# Predictions of a model fitted to DFT for possibly hypothetical materials (not first-principles results)

indium titanium oxide InTi<sub>4</sub>O<sub>8</sub> [P-1], In–Ti antisite pair, charge: 0; ML-r2SCAN+U; E<sub>f</sub> (close antisite pair) 1.12 eV
RuCu2Si7 [R3m], (11-23) surface; ML-DFT (r2SCAN); work function 4.72 eV
gold in ruthenium at 750 K; ML-DFT (r2SCAN); ΔG<sub>seg</sub> at grain boundaries -0.69 eV
BaCeCo<sub>3</sub>Os<sub>2</sub>SnS(001) [P4/nmm]; ML-DFT (PBEsol); work function 1.50 eV
cesium calcium bromide CsCaBr<sub>3</sub> [Pm-3m]; ML-r2SCAN and r2SCAN+rVV10; ion-clamped dielectric constant 2.94
K<sub>6</sub>Si<sub>2</sub>O<sub>7</sub> [P2<sub>1</sub>/c], H<sub>i</sub>, at the chemical potential limit most favorable to the defect; ML-r2SCAN with HSE06 band edges (remark: further charges may be stable); defect formation energy E^f for a mid-gap Fermi level 1.19 eV
In0.125Ga0.875As/InP on GaAs(001); ML-HSE06 with spin–orbit coupling (remark: this method failed a lab check); valence band offset E<sub>v</sub>(In<sub>0.125</sub>Ga<sub>0.875</sub>As) − E<sub>v</sub>(InP) 0.34 eV
Ni3VTe4 [P-3m1]; ML-r2SCAN, quasi-harmonic to first order; mean linear thermal expansion coefficient at 300 K from r2SCAN 15.3 10⁻⁶/K
sodium in silver at 900 K; ML-DFT (r2SCAN); ΔG<sub>seg</sub> at grain boundaries -0.23 eV
ThMoC<sub>2</sub>O<sub>7</sub> [C2/c]; ML-DFT (r2SCAN); elastic shear modulus 37.0 GPa
Ba<sub>9</sub>Li<sub>12</sub>Sn<sub>25</sub>Pt<sub>5</sub> intermetallic [P3m1]; ML-DFT (r2SCAN); ΔH<sub>f</sub> -0.63 eV/atom
Li<sub>3</sub>Ni<sub>2</sub>SbO<sub>6</sub>(131) [C2/m], from the bulk band edges; ML-r2SCAN+U; IP 5.75 eV
KMo<sub>2</sub> intermetallic [P6<sub>3</sub>/mmc]; ML-DFT (r2SCAN); intrinsic resistivity at 300 K 36.5 μΩ cm
lanthanum silver scandium telluride La<sub>2</sub>AgScTe<sub>5</sub> [Cmc2<sub>1</sub>], (100) surface plane; ML-DFT (r2SCAN); IP 4.96 eV
AgIn4GaSe8 [P-42m]; ML-r2SCANh; ion-clamped dielectric constant 6.69
rubidium strontium bromide Rb<sub>2</sub>SrBr<sub>4</sub> [Pbam], (001) surface plane; ML-DFT (r2SCAN); IP 6.30 eV
magnesium nickel manganese oxide MgNiMnO<sub>4</sub> [Pmma], Co<sub>Ni</sub>; ML-r2SCAN with HSE06 band edges (remark: further charges may be stable); trap level E<sub>t</sub> − E<sub>v</sub> (+/0) 1.32 eV
NbNi<sub>2</sub>Cl<sub>2</sub> (2L); ML-r2SCAN+rVV10 (remark: this method failed a lab check); ideal work of separation 0.290 J/m²
Au<sub>2</sub>Ni intermetallic [P-62m]; ML-DFT (r2SCAN); orientation-averaged linear expansion coefficient α(300 K) 16.9 10⁻⁶/K
AgInAs<sub>2</sub>O<sub>7</sub> [C2/c]; ML-DFT (r2SCAN); ε(0) 9.3
Sr<sub>6</sub>Ag<sub>2</sub>Au intermetallic [P2<sub>1</sub>/c]; ML-DFT (r2SCAN); intrinsic resistivity at 300 K 62 μΩ cm
LiCuP<sub>2</sub>N<sub>4</sub> [P2<sub>1</sub>]; ML-DFT (r2SCAN) (remark: without LO-TO splitting); highest optical phonon frequency at Γ 1120 cm-1
1L-HfSe<sub>2</sub>/Ir (111) interface; ML-r2SCAN+rVV10 with HSE06 band edges (remark: this method failed a lab check); Schottky barrier Φ<sub>n</sub> 0.43 eV
Ir on CdS(000-1); ML-DFT (r2SCAN); interface energy E<sub>int</sub> 1.45 J/m²
Hf–Sr–O glass (29.6 at.% Hf, 5.6 at.% Sr and 64.8 at.% O); ML-r2SCAN+rVV10 (remark: a learned potential made the glass); elastic modulus (E) 127 GPa
TiAl2Os3I3O16 [I4/mcm]; ML-DFT (r2SCAN); ΔH<sub>f</sub> -1.49 eV/atom
Si–Ta–Ca–O glass (14.2 at.% Si, 12.2 at.% Ta, 7.4 at.% Ca and 66.2 at.% O); ML-r2SCAN with HSE06's shift (remark: a learned potential made the glass; this method failed a lab check); predicted optical band gap (Tauc) 5.18 eV
film of Rh (001) on Sr-terminated SrHfO<sub>3</sub> (010); ML-r2SCAN+rVV10 with HSE06 band edges; Schottky barrier Φ<sub>n</sub> 2.66 eV
lanthanum copper oxide La<sub>2</sub>Cu<sub>2</sub>O<sub>5</sub> [Pnma]; ML-r2SCAN+U+rVV10; effective hole mass 3.15 m_0
GaGeSe glass (atomic ratio Ga:Ge:Se = 31:27:42); ML-r2SCAN+rVV10 (remark: a learned potential made the glass); formation energy per atom -0.32 eV/atom
MnPt<sub>2</sub>Zn<sub>8</sub> intermetallic [Immm]; ML-DFT (r2SCAN); K<sub>0</sub> 119 GPa
GaAs (110) contacted by RhO<sub>2</sub>; ML-r2SCAN with HSE06 band edges (remark: this method failed a lab check); Schottky barrier Φ<sub>n</sub> 0.94 eV